# Machine-learning estimates for real and hypothetical materials (not first-principles results)

## BaScBS4 (P2_1/m, #11)
ML-r2SCAN results
spacing of the two lowest CBs: 0.50 eV

## MgCaPdO4 (Imma, #74)
ML-r2SCAN results
spacing of the two lowest CBs: 0.31 eV

## Y3PdF7 (Cm, #8)
ML-r2SCAN results
spacing of the two lowest CBs: 1.73 eV

## KRuBeH6 (P312, #149)
ML-r2SCAN results
spacing of the two lowest CBs: 2.76 eV

## Zr7Sc2GePb3O22 (P1)
ML-r2SCAN results
spacing of the two lowest CBs: 0.28 eV

## KTlBeCl4 (P2_1/m, #11)
ML-r2SCAN+rVV10 results
spacing of the two lowest CBs: 0.22 eV

## Ca4Sn2Ge3Te12Pb3 (P-1)
ML-r2SCAN+rVV10 results
spacing of the two lowest CBs: 0.16 eV

## CsVO2(SeO4) (Pbcm, #57)
ML-r2SCAN results
spacing of the two lowest CBs: 0.00 eV

## NaPr(SO4)2 (P-1, #2)
ML-r2SCAN results
spacing of the two lowest CBs: 0.07 eV

## NaLaTl2Cl6 (R3)
ML-r2SCAN+rVV10 results
spacing of the two lowest CBs: 0.04 eV

## ordered InGaTe2Se0.5S0.5 (P2_1/c, #14)
ML-r2SCAN+rVV10 results
spacing of the two lowest CBs: 0.08 eV

## FrCuCl3 (I4/mmm)
ML-r2SCAN+rVV10 results
spacing of the two lowest CBs: 2.63 eV

## LiPr2(SO4)2Cl3 (C2/c, #15)
ML-r2SCAN results
spacing of the two lowest CBs: 0.04 eV

## Mg2GeSiN4 (Pc)
ML-r2SCAN results
spacing of the two lowest CBs: 1.35 eV

## LiAg3S2 (Fd-3m, #227)
ML-r2SCAN results
spacing of the two lowest CBs: 0.46 eV

## ordered Ca0.9Ba0.1O (C2/m, #12)
ML-r2SCAN results
spacing of the two lowest CBs: 0.31 eV